Output of a DFT surrogate (not first-principles results):

With ML-r²SCAN+U shifted to the HSE06 gap, we obtain for trigonal BaCrP$_{2}$O$_{8}$ in P$\bar{3}$, no. 147 a refractive index at 589 nm (across c) of 2.2.
Calculations on Sr2YBiO6 in R-3 with ML-r²SCAN shifted to the HSE06 gap yield a refractive index at 589 nm (across c) of 2.0.
With ML-r²SCAN shifted to the HSE06 gap, we obtain for LiIrO4 in I41/a a refractive index at 589 nm (across c) of 3.3.
Calculations on trigonal TcCs$_{2}$F$_{6}$ in P$\bar{3}$m1, no. 164 with ML-r²SCAN shifted to the HSE06 gap yield a refractive index at 589 nm (across c) of 1.6.
Calculations on C18H24MnN14O6 in R-3 with ML-r²SCAN+rVV10 shifted to the HSE06 gap yield a refractive index at 589 nm (across c) of 1.7.
With ML-r²SCAN+rVV10 shifted to the HSE06 gap, we obtain for tetragonal Hg$_{16}$H$_{20}$Y$_{4}$MoN$_{4}$O$_{20}$ in I$\bar{4}$2m, no. 121 a refractive index at 589 nm (across c) of 2.5.
Calculations on FeMoSbO6 in P42nm with ML-r²SCAN+U shifted to the HSE06 gap yield a refractive index at 589 nm (across c) of 2.6.
With ML-r²SCAN shifted to the HSE06 gap, we obtain for Ba5Cu2O8 in I4/mmm a refractive index at 589 nm (across c) of 2.4.
Calculations on Bi7Te8AsBr8 in P-31m, trigonal with ML-r²SCAN shifted to the HSE06 gap + spin-orbit coupling yield a refractive index at 589 nm (across c) of 4.3.
With ML-r²SCAN+U shifted to the HSE06 gap, we obtain for hexagonal dipotassium hexafluoromanganate in P6$_{3}$mc, no. 186 a refractive index at 589 nm (across c) of 1.6.
Calculations on CuReO4 in I-4 with ML-r²SCAN+U shifted to the HSE06 gap yield a refractive index at 589 nm (across c) of 2.2.
With ML-r²SCAN shifted to the HSE06 gap, we obtain for rhombohedral BiLi$_{3}$S$_{3}$ in R3c, no. 161 a refractive index at 589 nm (across c) of 2.6.
Calculations on rhombohedral AgYS$_{2}$ in R3m, no. 160 with ML-r²SCAN+rVV10 shifted to the HSE06 gap yield a refractive index at 589 nm (across c) of 2.6.
With ML-r²SCAN shifted to the HSE06 gap, we obtain for Cd3Ga3SbSi2O14 in P321 a refractive index at 589 nm (across c) of 1.8.
With ML-r²SCAN shifted to the HSE06 gap + spin-orbit coupling, we obtain for tetragonal BiCa$_{2}$K$_{2}$Sb in P4mm, no. 99 a refractive index at 589 nm (across c) of 3.3.
Calculations on tetragonal PtSrI$_{4}$ in I4/mcm, no. 140 with ML-r²SCAN shifted to the HSE06 gap yield a refractive index at 589 nm (across c) of 2.3.
With ML-r²SCAN shifted to the HSE06 gap, we obtain for tetragonal AlBiO$_{3}$ in I4/m, no. 87 a refractive index at 589 nm (across c) of 2.2.
With ML-r²SCAN shifted to the HSE06 gap, we obtain for NaBaTaO4 in I4mm a refractive index at 589 nm (across c) of 2.0.
Calculations on rhombohedral NiV$_{3}$S$_{6}$O$_{24}$ in R3, no. 146 with ML-r²SCAN+U shifted to the HSE06 gap yield a refractive index at 589 nm (across c) of 1.9.
With ML-r²SCAN+U shifted to the HSE06 gap, we obtain for rhombohedral FeUSr$_{2}$O$_{6}$ in R3, no. 146 a refractive index at 589 nm (across c) of 2.2.
With ML-r²SCAN shifted to the HSE06 gap, we obtain for TlAlSiO4 in P31c a refractive index at 589 nm (across c) of 1.8.
With ML-r²SCAN+U shifted to the HSE06 gap, we obtain for hexagonal Rh$_{5}$FeLi$_{4}$O$_{11}$ in P6$_{3}$/mmc, no. 194 a refractive index at 589 nm (across c) of 2.7.
Calculations on CoTlF6 in P-31c with ML-r²SCAN+U shifted to the HSE06 gap yield a refractive index at 589 nm (across c) of 1.7.
With ML-r²SCAN shifted to the HSE06 gap, we obtain for hexagonal Na$_{2}$Nb$_{2}$As$_{6}$O$_{21}$ in P6$_{3}$/m, no. 176 a refractive index at 589 nm (across c) of 1.8.